Estimated by a model fitted to DFT

- Fm-3m LaP(100)/Ibam SiSe2(010) interface: surrogate r²SCAN+rVV10 work of separation 0.42 J/m²
- P6_3/mmc Ho(0001)/P-3m1 Ta2C(0001) interface: surrogate r²SCAN+rVV10 work of separation 3.57 J/m²
- P2_1/m Nb2Se3(10-1)/Pnma SrY2O4(001) interface: surrogate r²SCAN+rVV10 (remark: this method failed a lab check: work of separation) work of separation 1.5 J/m²
- Pm-3m KTaO3(110)/P6_3/mmc WS2(0001) interface: surrogate r²SCAN+rVV10 work of separation 0.3 J/m²
- Al(001) in contact with LaScO3(001): surrogate r²SCAN+rVV10 (remark: this method failed a lab check: a work of adhesion's change between two substrates) work of separation 1.53 J/m²
- Cmcm CrB(021)/Pm-3m VRh3(111) interface: surrogate r²SCAN+rVV10 work of separation 5.63 J/m²
- Fm-3m Al(100) on Pm-3m CsCl(100): surrogate r²SCAN+rVV10 (remark: this method failed a lab check: work of separation) work of separation 0.4 J/m²
- P6/mmm NbB2(0001)/Pnma BaCl2(001) interface: surrogate r²SCAN+rVV10 (remark: this method failed a lab check: work of separation) work of separation 0.7 J/m²
- P-6m2 MoP(10-11)/Pm-3m TmTl(110) interface: surrogate r²SCAN+rVV10 work of separation 2.95 J/m²
- Pm-3m CoGa(110)/P4_2/mnm RuIn3(101) interface: surrogate r²SCAN+rVV10 (remark: this method failed a lab check: work of separation) work of separation 2.44 J/m²
- Fdd2 Sr3P4(100)/Cmcm SnSe(010) interface: surrogate r²SCAN+rVV10 work of separation 0.68 J/m²
- Fm-3m Au(111)/I4/mcm Pt3Ge(112) interface: surrogate r²SCAN+rVV10 work of separation 2.3 J/m²
- Cmcm CaSO4(100) on R-3m RbSmO2(0001): surrogate r²SCAN+rVV10 work of separation 0.38 J/m²
- Pnma ThSe2(101)/F-43m ZrCoBi(110) interface: surrogate r²SCAN+rVV10 work of separation 1.67 J/m²
- P2_13 ZrOS(110)/Fm-3m ThO2(110) interface: surrogate r²SCAN+rVV10 work of separation 1.95 J/m²
- K(110) in contact with CaF2(110): surrogate r²SCAN+rVV10 (remark: this method failed a lab check: a work of adhesion's change between two substrates) work of separation 0.39 J/m²
- Pnnm Ti2Se(010) on P63/mmc Tm(0001): surrogate r²SCAN+rVV10 work of separation 3.01 J/m²
- Pm-3n Nb3Ge(110)/P2_12_12 Pd7Se4(010) interface: surrogate r²SCAN+rVV10 work of separation 4.58 J/m²
- P4/mmm CoPt(100)/F-43m CdTe(100) interface: surrogate r²SCAN+rVV10 (remark: this method failed a lab check: work of separation) work of separation 1.63 J/m²
- Pm-3m KMgF3(100)/Fm-3m PbSe(100) interface: surrogate r²SCAN+rVV10 work of separation 0.36 J/m²
- P-31c Ti6O(0001) on Pm-3m LaB6(111): surrogate r²SCAN+rVV10 work of separation 4.05 J/m²
- P6_3/mmc Co(0001)/I4/mcm Mo2B(211) interface: surrogate r²SCAN+rVV10 work of separation 4.78 J/m²
- Fm-3m Rh(111)/Pmmm KAuO2(010) interface: surrogate r²SCAN+rVV10 (remark: this method failed a lab check: work of separation) work of separation 0.39 J/m²
- I4/mmm In(101)/Fm-3m AgBr(100) interface: surrogate r²SCAN+rVV10 (remark: this method failed a lab check: work of separation) work of separation 0.71 J/m²
- P4/mmm TiAl(101)/I4/mcm TiSb2(101) interface: surrogate r²SCAN+rVV10 work of separation 2.31 J/m²
- Ce(001) in contact with MgCO3(10−14): surrogate r²SCAN+rVV10 (remark: this method failed a lab check: a work of adhesion's change between two substrates) work of separation 0.64 J/m²
- C2/c Cu6Sn5(110) on P6222 NbGe2(0001): surrogate r²SCAN+rVV10 work of separation 2.33 J/m²
- I4/mmm Ca4P2O(001) on R-3m SrZrN2(10-14): surrogate r²SCAN+rVV10 work of separation 0.72 J/m²
- Pm-3m NdCd(100)/Ima2 Ba2In2O5(100) interface: surrogate r²SCAN+rVV10 (remark: this method failed a lab check: work of separation) work of separation 4.29 J/m²
- P6_3/mmc Cd(0001)/F-43m BeSe(110) interface: surrogate r²SCAN+rVV10 (remark: this method failed a lab check: work of separation) work of separation 0.4 J/m²
- P4_2/mnm SnO2(100)/P-4m2 AlInP2(100) [zincblende (110)] interface: surrogate r²SCAN+rVV10 work of separation 1.78 J/m²
- Cmcm HfTe5(021)/I4/m CsAgO(101) interface: surrogate r²SCAN+rVV10 (remark: this method failed a lab check: work of separation) work of separation 0.39 J/m²